ML estimates for known or invented materials (not first-principles results).

According to ML-r²SCAN, monoclinic Ir3SnO8 [P2/c] (remark: without LO-TO splitting) has a highest zone-center phonon frequency of 724 cm-1.
According to ML-HSE06, triclinic La17Sn6WTe36 [P1] has a predicted band gap of 0.72 eV.
At the ML-r2SCAN+rVV10 level, a (120)-oriented monoclinic ZnGa2GeN4 surface [Pc] shows an ionization energy of 5.63 eV.
At the ML-r²SCAN level, amorphous silicon boron scandium oxide (B/(Si+B+Sc) = 0.42, Sc/(Si+B+Sc) = 0.07) (remark: a learned potential made the glass) shows a static dielectric constant of 4.16.
According to ML-PBEsol, double perovskite Ca2ZnTeO6 has a bulk modulus of 141 GPa.
According to ML-r2SCAN+rVV10, monoclinic In3AsS6 [P2_1/m] has a bulk modulus of 37.5 GPa.
According to ML-r2SCAN+rVV10, a-ZTO (Zn:Sn = 83:17) (remark: a learned potential made the glass) has a density of 5.86 g/cm³.
According to ML-r2SCAN+rVV10, monolayer BiOBr on NbC(100) has a unrelaxed work of separation of 0.45 J/m².
According to ML-r2SCAN+U, a (112)-oriented monoclinic Ba3CrHf2O9 surface [C2/m] has an ionization energy of 5.28 eV.
According to ML-r²SCAN, tetragonal Ca4LaMg5 [P4/mmm] has a bulk modulus of 27.4 GPa.
At the ML-r²SCAN level, a (111)-oriented tetragonal SrNiGa surface [P4/nmm] shows a work function of 2.91 eV.
According to an ML model of a learned potential, a-SiAlON (27 at.% Si, 11 at.% Al, 45.3 at.% O and 16.8 at.% N) has a density of 2.62 g/cm³.
According to ML-r²SCAN, hexagonal Mg2Cu7Al12 [P-6] has a plasma frequency of 4.76 eV.
According to ML-r2SCAN+rVV10 with HSE06 band edges, Fm-3m CeO2(111) on Fm-3m BaF2(110) has a valence offset (film less substrate) of 2.37 eV.
According to ML-r2SCAN+rVV10 with HSE06 band edges, the monoclinic YTaO4(001)/rhombohedral RbLaS2(10-14) heterointerface has a valence offset (film less substrate) of -2.33 eV.
At the ML-r²SCAN level, monoclinic Pb3Ga4Al6GeO20 [C2/m] shows a static dielectric constant of 16.5.
At the ML-r2SCAN+rVV10 level, amorphous Al83Hf17 oxide (remark: a learned potential made the glass) shows a density of 4.59 g/cm³.
At the ML-HSE06 level, a neutral vacancy on the sulfur sublattice in monoclinic Sc4SeS5 [Cm] (S-rich growth conditions) shows a formation energy of 3.23 eV.
According to ML-r²SCAN, hexagonal LaMg3N3 [P6_3/mmc] has a hole mass of 1.28 m_e.
According to ML-r2SCAN+rVV10, trigonal Cs3Sb2I6Cl3 [P-3m1] has a shear modulus of 7.1 GPa.
According to ML-r2SCAN+rVV10, a-Si-Te-Ga (30 at.% Te and 12 at.% Ga, balance Si) (remark: a learned potential made the glass) has a formation energy of 0.07 eV/atom.
According to ML-r2SCAN+rVV10, a cubic Li2Te(110)/cubic TiNiSn(100) junction (remark: this method failed a lab check) has a work of separation of 1.39 J/m².
According to ML-r²SCAN, a film of Nb3V on a-ZrO2, interfacial oxygen 7 nm⁻² (remark: a learned potential made the glass) has a unrelaxed work of separation of 2.94 J/m².
At the ML-r²SCAN level, Ga in Ag at 500 K shows a free energy of segregation to grain boundaries of -0.19 eV.